crystalline Pt3Ni/ZrO2 gate stack, with 4.5 interfacial O atoms per nm²
functional: ML-DFT-r2SCAN
remark: a learned potential made the glass; this method failed a lab check
effective work function: 5.80 eV

FeBi/Al2O3 gate stack
functional: ML-DFT-r2SCAN
remark: a learned potential made the glass; this method failed a lab check
effective work function: 4.39 eV